Approximate values from a learned model (not calculations):

crystal  symmetry  system  functional  remark  result
C4H10Ti3FNO13P3  P-1  -  ML-r2SCAN+rVV10  -  electron band mass 19.9 m_e
cubic RbF (100) on monoclinic As2Te3 (100)  -  -  ML-r2SCAN+rVV10  this method failed a lab check  ideal work of separation (W_sep) 0.19 J/m^2
TlLiTe  Pnma  Li_Tl defect, in the growth that favours it most  ML-r2SCAN+rVV10 with HSE06 band edges  further charges may be stable  formation energy ΔEf with the Fermi level at the center of the bandgap 0.28 eV
CaSrY4Ga4  P4/mmm  (001) slab  ML-r2SCAN  -  WF 2.53 eV
V3MnSb2  P2_1/m  -  ML-r2SCAN  -  formation energy from the elements -0.18 eV per atom
amorphous SiO2/HfO2 with an oxide layer of 50% Te and 50% Mg  -  -  ML-r2SCAN  a learned potential made the glass; this method failed a lab check; the HfO2 is largely crystalline  threshold-voltage change (ΔVTH) -0.534 V
YCo2RuGa4  R-3m  -  ML-r2SCAN  -  predicted band gap 0.00 eV
La2Cu2O2TeS  P4mm  Mg_Cu defect  ML-HSE06  further charges may be stable  ε(+/0) − Ev 2.04 eV
Ba3Mg3Bi2I4O21  Fmm2  -  ML-r2SCAN+rVV10  -  shear modulus 48.7 GPa
FeV2  P6_3/mmc  (10-10) slab  ML-r2SCAN  -  surface energy γ 2.74 J/m^2
CdFe2Te4  Pmn21  at 300 K  ML-r2SCAN+rVV10  -  phonon thermal conductivity of the isotopically pure crystal 1.82 W/m-K
CuNiP4O12  C2  (100) slab  ML-r2SCAN+U  -  surface energy γ 0.84 J/m^2